1. monolayer MoSSe (Se side down) on Pb(100): ML-r2SCAN+rVV10 work per unit area to rigidly separate the interface 0.4 J m⁻²
2. triclinic PdTeICl [P-1]: ML-r²SCAN shear modulus G 9 GPa
3. Ga0.75In0.25Sb/Hg0.625Cd0.375S0.75Se0.25 heterojunction grown on InP(001): ML-HSE06 with spin–orbit coupling (remark: this method failed a lab check) conduction band offset (Hg0.625Cd0.375S0.75Se0.25 relative to In0.25Ga0.75Sb) -1.1 eV
4. TaTeCl9 [P-1]: ML-r2SCAN and r2SCAN+rVV10 total (electronic + ionic) dielectric constant 8